Predictions of a model fitted to DFT.

ML-r2SCAN+rVV10 with HSE06 band edges run on LaOS(201) (Cmce) on top of KCl(100) (Fm-3m) finished: barrier height for holes going from LaOS to KCl = 3.34 eV
ML-r²SCAN run on BaNb2V2O11 (space group Pa-3) finished: predicted band gap Eg = 2.86 eV
ML-r2SCAN with hybrid band edges run on film of a-Y0.5Ge0.5O1.27N0.32 on GaN (remark: a learned potential made the glass; this method failed a lab check) finished: electron injection barrier = 1.13 eV
an ML model of a dielectric-dependent hybrid+SOC run on BaHf0.75Ge0.25O3/PbHfO3 on SrTiO3(001) (remark: this method failed a lab check) finished: barrier height for electrons going from BaHf0.75Ge0.25O3 to PbHfO3 = -1.76 eV